All results below come from a machine-learned surrogate that estimates what the named method would give; none is a calculation or measurement. Some random noise has been added.

Method: surrogate r2SCAN; property: interfacial segregation energy (energy at the preferred interface site, taking the semiconductor interior as zero); structure: TiGe2 (C54) on Ge(111) with the Nb_i defect at the interface (remark: an idealized interface); value: about -3.3 eV.
In the surrogate r2SCAN description of the Co interstitial at the plane of contact between MoAl5 and Si(111) (remark: an idealized interface), the dopant segregation energy (positive if the dopant prefers the semiconductor interior to every interface site) is -2.45 eV.
For one C atom in place of a host N atom as a nearest neighbour of substitutional Sc on the Al site in wurtzite AlN, the surrogate HSE06 neutral-pair binding energy (positive when the pair is more stable than its separate neutral parts) is 0.4 eV.
The predicted segregation energy per dopant atom for an interstitial Al atom at the boundary between SiGe(001) and a film of W (bcc) (remark: an idealized interface), using surrogate r2SCAN, is about -2.7 eV.
For an interface between Pt3Sn (relaxed from COD 1523555) and Si(001) containing B on the Si sublattice (remark: an idealized interface), the interface segregation energy (referenced to the dopant inside the semiconductor, negative if the best interface site attracts it) at the surrogate r2SCAN level of theory is -0.6 eV.
The short answer is that the surrogate r2SCAN segregation energy per dopant atom for an interface between Ni2Si (Co2Si type) and Ge(111) containing Te on a host lattice site (remark: an idealized interface) is about -2.0 eV.
Question: For Re occupying one Sc site as a nearest neighbour of the Sc monovacancy in Sc2O3, what is the pair stabilization energy (energy saved by combining two neutral defects into a neutral complex) in surrogate HSE06? Answer: 2.93 eV.
In the case of the Sb-on-La substitution directly beside a single Sc atom replacing La in La2O3 (P-3m1), the neutral-pair binding energy (positive when the pair is more stable than its separate neutral parts) from surrogate HSE06 is 0.4 eV.
